| Crystal | Symmetry | System | Functional | Remark | Result |
|---|---|---|---|---|---|
| V<sub>2</sub>B<sub>6</sub>P<sub>3</sub>Au<sub>6</sub>S<sub>13</sub> | C2/m, No. 12 | Au monovacancy | ML-HSE06 | further charges may be stable | (0/−) CTL above the VBM 0.14 eV |
| InP/Al0.4375Ga0.5625As0.5625Sb0.4375 on InP(001) | - | - | ML-HSE06 + spin-orbit coupling | this method failed a lab check | CBM of Al<sub>0.4375</sub>Ga<sub>0.5625</sub>As<sub>0.5625</sub>Sb<sub>0.4375</sub> relative to InP 0.56 eV |
| glassy Ga<sub>9</sub>Ge<sub>18</sub>Te<sub>73</sub> | - | - | ML-r2SCAN+D3 | a learned potential made the glass | formation energy per atom -0.01 eV per atom |
| Sr<sub>4</sub>SiPt<sub>3</sub>N<sub>8</sub> | Fdd2, No. 43 | - | ML-r²SCAN | - | static k value 18.6 |
| Sr<sub>3</sub>ZnCoO<sub>6</sub> | C2/c, No. 15 | at T = 300 K | ML-r2SCAN+U | - | isotope-pure lattice thermal conductivity (LTC) 3.7 W m-1 K-1 |
| Ba2V2O7 | P-1 | - | ML-HSE06 | without LO-TO splitting | highest Γ-point phonon frequency 961 cm⁻¹ |
| Sc<sub>2</sub>TaGaTe<sub>4</sub>O<sub>3</sub> | P2<sub>1</sub>2<sub>1</sub>2<sub>1</sub>, No. 19 | - | ML-r²SCAN | - | electron band mass 1.14 m0 |
| CaTeO<sub>3</sub>(100) slab | P2<sub>1</sub>/c, No. 14 | from the bulk band edges | ML-r²SCAN | - | VBM depth below vacuum 5.73 eV |